# Approximate values from a learned model

ML-r2SCAN+rVV10 with HSE06 band edges predicts that rhodium (001) on a magnesium oxide (001) (rock salt structure) substrate has an n-type SBH of 3.75 eV.
ML-DFT-r2SCAN predicts that C3A (101) (I4/mmm) (from the bulk band edges) has a VBM depth below vacuum of 4.82 eV.